Sn$_9$H$_{10}$Br$_4$Pt$_3$ (P$\bar{1}$, #2) was studied in ML-r2SCAN+rVV10, where its density equals 6.17 g/cm³.
Al$_2$TeS$_2$ (P321, #150) was studied in ML-r2SCAN+rVV10, where its distance to the next conduction band equals 0.15 eV.
Within ML-DFT (r2SCAN), Ho$_3$Fe$_2$Ge$_4$ (C2/m, #12) is found to have a sunlight absorbed by an opaque piece of 49.5 %.
Within ML-r2SCAN with spin–orbit coupling, Cs$_3$B$_3$(PO$_4$)$_4$ (C2/c, #15) is found to have a valence spin splitting of 0.00 meV.
MoZr$_2$IrAu$_2$Al$_3$ (Amm2, #38) was studied in ML-DFT (r2SCAN), where its colour CIELAB (L*) equals 76.3.
BaPd$_2$SnS$_4$ (I$\bar{4}$2m, #121) was studied in ML-r2SCAN+rVV10, where its states at the Fermi level equals 0.189 per eV per atom.
Sr$_2$Ag$_3$AuAl$_4$ (P$\bar{4}$m2, #115) was studied in ML-DFT (r2SCAN), where its mean sound speed equals 2.30 km/s.
Within ML-DFT (r2SCAN), Rh$_8$P$_2$B (C2/m, #12) is found to have a highest plasma frequency of 3.87 eV.
Within ML-DFT (r2SCAN), Ca2Ni17 (P63/mmc) is found to have a size of the spin polarisation at Fermi level of 72.5 %.
Within ML-DFT (r2SCAN), MnFePdSi (F-43m) is found to have a sunlight absorbed by an opaque piece of 46.5 %.
Within ML-hybrid DFT (HSE06), the point defect v$_{H}$ in C$_{10}$H$_{12}$Nd$_2$O$_{16}$ (P2$_1$/c, #14) (remark: further charges may be stable; 4f levels left out) is found to have a transition level below conduction band (+1/0) of 3.93 eV.
Within ML-DFT (r2SCAN), the LaPW$_2$O$_8$ (010) surface (P$\bar{1}$, #2) is found to have a tensile surface stress averaged over directions of 0.70 N/m.
The neutral point defect v$_{Ca}$ in calcium magnesium metasilicate (C2/c, #15) (Ca-rich conditions) was studied in ML-DFT (r2SCAN), where its change of net moment equals 2.05 μB.
C$_6$H$_8$N$_{12}$Zn (P$\bar{1}$, #2) was studied in ML-DFT (r2SCAN), where its vibrational free energy (298 K) equals 171 meV/atom.
Pt$_2$MgSn (Fm$\bar{3}$m, #225) was studied in ML-DFT (r2SCAN), where its sunlight absorbed by an opaque piece equals 30.7 %.
Within ML-DFT (r2SCAN), Ca2Y3ScCu6Ag2 (P42/mnm) is found to have a resistivity times mean free path along worst axis of 20.6 ×10⁻¹⁶ Ω m².
Na3Hf2TcAs2O14 (Pm) (at 300 K) was studied in ML-DFT (r2SCAN), where its isochoric heat capacity equals 2.42 MJ/(m³ K).
Within ML-r2SCAN+rVV10, Li6CdHg2Te12SeS2 (I-42m) is found to have a vibrational free energy (1000 K) of -480 meV/atom.
Ti$_2$MoFr (P4/mmm, #123) was studied in ML-DFT (r2SCAN), where its net magnetic moment equals 0.000 μB per atom.
Within ML-DFT (r2SCAN), MgPdCuSi2 (I-4m2) is found to have an elastic constant (C33) of 195 GPa.
NdCu2PtAu (Cmmm) was studied in ML-DFT (r2SCAN), where its absorption of a small sphere in water (400 to 700 nm) equals 16.8 μm²/μm³.
La$_2$MgAg$_4$Sb$_3$ (P$\bar{4}$m2, #115) was studied in ML-DFT (r2SCAN), where its interband ε2 (0.75 eV) equals 23.4.
The (001) surface of RaCu3O4 (Cmmm) was studied in ML-DFT (r2SCAN), where its predicted gap at face equals 0.53 eV.
Sn4OTe3 (Pnn2) was studied in ML-r2SCAN with spin–orbit coupling, where its r2SCAN gap with the coupling equals 0.21 eV.